These calculated values have been blurred a little, so none is exact.

Note that the approximate HSE06 + spin-orbit coupling hole barrier from the first layer into the second for Al0.6875Ga0.3125Sb/In0.8125Ga0.1875As0.4375Sb0.5625 on GaSb(001) is about -0.3 eV.
With approximate HSE06 + spin-orbit coupling, the hole barrier from the first layer into the second for the In0.25Al0.375Ga0.375P/In0.625Al0.25Ga0.125P heterojunction grown on GaAs(001) is -0.1 eV.
In the approximate dielectric-dependent hybrid + spin-orbit coupling description of the LaScO3/BaTi0.25Zr0.75O3 heterojunction grown on BaZr0.75Ti0.25O3(001), the hole barrier from the first layer into the second is 0.04 eV.
What does approximate HSE06 + spin-orbit coupling give for the hole barrier from the first layer into the second of the In0.375Al0.625As0.4375Sb0.5625/GaSb0.625As0.375 heterojunction grown on GaP0.25Sb0.75(001)? about -0.28 eV.
The hole barrier from the first layer into the second that approximate HSE06 + spin-orbit coupling assigns to the GaP/Ga0.875In0.125P heterojunction grown on In0.125Ga0.875P(001) is 0.1 eV.
The approximate dielectric-dependent hybrid + spin-orbit coupling prediction for the hole barrier from the first layer into the second of β-Ga2O3/β-Al1.25In0.5Ga0.25O3 on β-Al1.25In0.5Ga0.25O3(010) (remark: this method failed a lab check: barrier for holes) is 0.21 eV.
In the approximate HSE06 + spin-orbit coupling description of the Al0.3125In0.6875P/AlSb0.375As0.625 heterojunction grown on InP(001), the hole barrier from the first layer into the second is about -0.44 eV.
The approximate dielectric-dependent hybrid + spin-orbit coupling result for the hole barrier from the first layer into the second of the β-Ga1.75Al0.25O3/β-In0.5Al0.5GaO3 heterojunction grown on β-Ga2O3(001) (remark: this method failed a lab check: barrier for holes) is about 0.01 eV.
Going by approximate dielectric-dependent hybrid + spin-orbit coupling, the hole barrier from the first layer into the second for the SrGeO3/LaAlO3 heterojunction grown on SrGeO3(001) should be about 0.0 eV.
When the Ge0.5Si0.5/Si heterojunction grown on Si0.5Ge0.5(110) is treated with approximate HSE06 + spin-orbit coupling, the hole barrier from the first layer into the second is about 0.1 eV.
In approximate HSE06 + spin-orbit coupling, the hole barrier from the first layer into the second associated with the InSb/In0.625Al0.0625Ga0.3125Sb heterojunction grown on InSb(001) (remark: a layer has next to no gap) is -0.07 eV.
